Learned estimates of DFT results for possibly hypothetical materials

compound & symmetry & system & functional & result \\
\hline
BiAl2ScO8 & Cmmm & absolute temperature 300 K & ML-DFT (r2SCAN) & isotopically pure lattice thermal conductivity 15.1 W/m-K \\
BaLu2O4 & Cmcm & - & ML-DFT (r2SCAN) & r2SCAN-BTE orientationally averaged lattice thermal conductivity at room temperature in the isotopically pure limit 7.2 W/m-K \\
lithium niobate (LiNbO3) & Pnma & absolute temperature 300 K & ML-DFT (r2SCAN) & isotopically pure lattice thermal conductivity 3.6 W/m-K \\
NaCuZrSe3 & Cmcm & at 300 K & ML-DFT (r2SCAN) & isotopically pure lattice thermal conductivity 1.46 W/m-K \\
Sr2CaTiV2S3O6 & C2 & absolute temperature 300 K & ML-r²SCAN+U & isotopically pure lattice thermal conductivity 2.78 W/m-K \\
CuGaTeS & Cc & - & ML-r²SCAN+rVV10 & r2SCAN-BTE orientationally averaged lattice thermal conductivity at room temperature in the isotopically pure limit 8.6 W/m-K \\
PbHgS2 & C2/m & absolute temperature 300 K & ML-r²SCAN+rVV10 & isotopically pure lattice thermal conductivity 1.00 W/m-K \\
Cu2PtF6 & C2/c & absolute temperature 300 K & ML-r²SCAN+U & isotopically pure lattice thermal conductivity 1.60 W/m-K \\
double perovskite cesium sodium bismuth chloride & - & absolute temperature 300 K & ML-r²SCAN+U+rVV10 & isotopically pure lattice thermal conductivity 0.62 W/m-K \\
MgGaAlSe4 & I-4 & - & ML-r²SCAN+rVV10 & r2SCAN-BTE orientationally averaged lattice thermal conductivity at room temperature in the isotopically pure limit 7.7 W/m-K \\
SrHfNbO4 & P-1 & absolute temperature 300 K & ML-DFT (r2SCAN) & isotopically pure lattice thermal conductivity 6.8 W/m-K \\
Ca3Co(CN)3 & P63/m & - & ML-DFT (r2SCAN) & r2SCAN-BTE orientationally averaged lattice thermal conductivity at room temperature in the isotopically pure limit 2.26 W/m-K \\
CeThO4 & P-3 & at 300 K & ML-DFT (r2SCAN) & isotopically pure lattice thermal conductivity 6.8 W/m-K \\
Y3NS3 & Pnma & at 300 K & ML-DFT (r2SCAN) & isotopically pure lattice thermal conductivity 3.20 W/m-K \\
MgSc2O4 & P21212 & absolute temperature 300 K & ML-DFT (r2SCAN) & isotopically pure lattice thermal conductivity 10.0 W/m-K \\
SrTb2GeO5 & P4/mbm & absolute temperature 300 K & ML-DFT (r2SCAN) & isotopically pure lattice thermal conductivity 2.45 W/m-K \\
MgCd2O3 & Imm2 & - & ML-r²SCAN+rVV10 & r2SCAN-BTE orientationally averaged lattice thermal conductivity at room temperature in the isotopically pure limit 12.6 W/m-K \\
Sr3Ga3Ge2NbO14 & P321 & absolute temperature 300 K & ML-DFT (r2SCAN) & isotopically pure lattice thermal conductivity 1.74 W/m-K \\
LuVIr2Bi2 & I-42d & temperature: 300 & ML-DFT (r2SCAN) & r2SCAN-BTE orientationally averaged lattice thermal conductivity at room temperature in the isotopically pure limit 4.9 W/m-K \\
Be2Al2O5 & C2 & temperature: 300 & ML-DFT (r2SCAN) & r2SCAN-BTE orientationally averaged lattice thermal conductivity at room temperature in the isotopically pure limit 33 W/m-K \\
SiGeTe3 & Pnma & - & ML-r²SCAN+rVV10 & r2SCAN-BTE orientationally averaged lattice thermal conductivity at room temperature in the isotopically pure limit 1.02 W/m-K \\
Cd2AsCl & Pbam & - & ML-r²SCAN+rVV10 & r2SCAN-BTE orientationally averaged lattice thermal conductivity at room temperature in the isotopically pure limit 0.76 W/m-K \\
NbNd2OsO6 & P21/c & at 300 K & ML-DFT (r2SCAN) & isotopically pure lattice thermal conductivity 4.2 W/m-K \\
ZnSnSbAs & C2 & absolute temperature 300 K & ML-DFT (r2SCAN) & isotopically pure lattice thermal conductivity 11.4 W/m-K \\